Estimated by a model fitted to DFT

[ML-HSE06] polar orthorhombic HfO2 in Pca21, nearest-neighbour configuration of interstitial Cr and a single Hf vacancy: binding energy (positive if they attract) (v_Hf(-1) + Cr_i(+3) → v_Hf–Cr_i(+2)) = 4.32 eV
[surrogate HSE06] 4H-SiC, one Nb atom in place of a host Si atom paired with one K atom in an interstitial position at nearest-neighbour distance: complex binding energy with E_F at mid-gap = 0.19 eV
[ML-predicted HSE06] rutile SnO2 in P42/mnm, C_O substitution next to a Zn atom occupying a Sn site: binding energy associated with C_O(+6) + Zn_Sn(-1) → C_O–Zn_Sn(+5) = 4.7 eV
[ML-predicted HSE06] wurtzite GaN, Cd_Ga-Cu_i pair: binding energy (positive if they attract) (between neutral defects) = 3.54 eV
[surrogate HSE06] Hf0.5Zr0.5O2 in hafnia's polar orthorhombic form, with Hf and Zr in alternate (001) planes, nearest-neighbor pair of Ti in place of one Zr atom and substitutional As on the Zr sublattice: binding energy (positive if they attract) (As_Zr(-3) + Ti_Zr(-2) → As_Zr–Ti_Zr(-5)) = -0.43 eV
[ML-predicted HSE06] α-Al2O3, complex of substitutional Zr on the Al site and a single B atom replacing Al at nearest-neighbour separation: neutral complex dissociation energy = 0.68 eV
[surrogate HSE06] wurtzite AlN, Mg on the Al sublattice in the first coordination shell of the Ni interstitial: energy lowering upon pairing, Mg_Al(-1) + Ni_i(0) → Mg_Al–Ni_i(-1) = 0.27 eV
[ML-estimated HSE06] bixbyite In2O3 in Ia-3, one F atom in place of a host O atom and the As-on-O substitution side by side: binding energy for E_F pinned at the host's own trapped hole's level = -1.29 eV